| formula | symmetry | functional | estimated band gap [eV] |
|---|---|---|---|
| Ba3Sr9Sn4O8 | Cmm2 | ML-r2SCAN meta-GGA | 0.00 |